## BaCaP2 (P-62m)
ML-HSE06 results
refractive index: 2.58

## Rb₈SnP₄ (rubidium tin phosphide) (Fd-3m)
ML-r2SCAN and r2SCAN+rVV10 results
refractive index: 2.31

## YAlN2 (Pnma)
ML-HSE06 results
refractive index: 2.40

## alpha-TaO₅P
ML-r2SCAN, of the electrons alone, at long wavelengths results
refractive index: 1.91

## BaCd₃Ti₄O₁₂ (barium cadmium titanium oxide) (P4/mmm)
ML-r2SCANh, of the electrons alone, at long wavelengths results
refractive index: 2.41

## TeS2 (P21)
ML-r2SCAN and r2SCAN+rVV10 results
refractive index: 2.81

## LaCePaO₆ (lanthanum cerium protactinium oxide) (Pna2₁)
ML-HSE06 results
refractive index: 2.21

## BaTcF6 (P-1)
ML-r2SCAN and HSE06 results
refractive index: 1.586

## Y₂LuO₂Se₂Br (I4mm)
ML-r²SCAN results
refractive index: 2.35

## CaSn2O5 (Cmcm)
ML-r2SCAN, of the electrons alone, at long wavelengths results
refractive index: 1.89

## Ag₂O₇S₂ (Pba2)
ML-HSE06 results
refractive index: 1.68

## ZnSnP2 (P-4m2)
ML-HSE06 results
refractive index: 3.11

## K6SeH4 (P4/mnc)
ML-r2SCAN and r2SCAN+rVV10 results
refractive index: 1.67

## Ba₈ZnCuO₁₀ (barium zinc copper oxide) (P4/nmm)
ML-HSE06, on the structure from r2SCAN, of the electrons alone, at long wavelengths results
refractive index: 1.98

## Mn₂GaCr₃Se₈ (manganese gallium chromium selenide) (R-3m)
ML-r²SCAN results
refractive index: 3.15

## CsKCdSb4F16 (P2/c)
ML-HSE06 results
refractive index: 1.555

## P₄O₉ (Pnma)
ML-HSE06, of the electrons alone, at long wavelengths results
refractive index: 1.605

## WPbGa₂MgS₈ (P6₃/m)
ML-r2SCAN and r2SCAN+rVV10 results
refractive index: 2.77

## TlFeO₃ (thallium iron oxide) (R3m)
ML-r²SCAN results
refractive index: 2.72

## Zn₂Gd₂SbAsO₂ (P1)
ML-HSE06 results
refractive index: 3.08

## Ba4Te3Se (Pmmm)
ML-r2SCAN+rVV10 and HSE06 results
refractive index: 2.27

## B₂₈H₂WN₂₉ (Cm)
ML-r2SCANh, of the electrons alone, at long wavelengths results
refractive index: 1.98

## Pb5(PO4)3Cl (P21/c)
ML-HSE06 results
refractive index: 1.94

## AgScSe₂O₈ (C2/m)
ML-r2SCAN+U and HSE06 results
refractive index: 1.72

## Ru₇Ag₁₂TiCs₄O₂₄ (C2/m)
ML-PBEsol+U results
refractive index: 3.08

## AgTi2(AsO4)3 (R-3c)
ML-r²SCAN results
refractive index: 2.00

## Cd₅Al₆Ba₃K₆O₂₀ (Cmc2₁)
ML-r²SCAN results
refractive index: 1.79

## NbCa₂O₃N (Cmc2₁)
ML-r2SCAN, of the electrons alone, at long wavelengths results
refractive index: 2.09

## Na₃YP₂O₈ (C2/m)
ML-HSE06 results
refractive index: 1.606

## Ni2Gd(CO3)2H3 (Pbcn)
ML-HSE06 results
refractive index: 1.79

## ScLaCF₂ (P3m1)
ML-HSE06 results
refractive index: 2.54

## HfV₄O₆ (hafnium vanadium oxide) (P2/m)
ML-HSE06 results
refractive index: 2.36